Within ML-DFT (PBEsol), zinc metatitanate (C2/m) is found to have a Young's modulus of 117 GPa.
Within ML-r2SCAN meta-GGA, Sc5Si2As (I4/mcm) is found to have an imaginary part of the interband dielectric function at 2 eV of 14.7.
Within ML-r2SCAN meta-GGA, F6 In1 Tl1 (P2$_{1}$/m) (temp. 300 K) is found to have a wavenumber below which vibrational modes carry 50% of the heat current of 43.9 1/cm.
Within ML-r2SCAN+rVV10, dithulium trisulfide (C2/m) is found to have a F$_{vib}$(600 K) of -145 meV per atom.
B1 Mn2 Ni2 Pt6 Ta1 (P2$_{1}$/m) was studied in ML-r2SCAN meta-GGA, where its imaginary part of the interband dielectric function at 1.5 eV equals 32.6.
Al1 Cu4 Sb3 Y2 (P-4m2) was studied in ML-r2SCAN meta-GGA, where its ρλ equals 31.9 ×10⁻¹⁶ Ω m².
Within ML-r2SCAN meta-GGA, Cu2 Ga4 Sc1 Sr1 (R-3m) is found to have a ρ × λ (worst axis) of 49.9 ×10⁻¹⁶ Ω m².
Within ML-r2SCAN meta-GGA, Mg2 S3 Zn1 (Fdd2) is found to have a wavenumber of the most intense infrared band of 327 1/cm.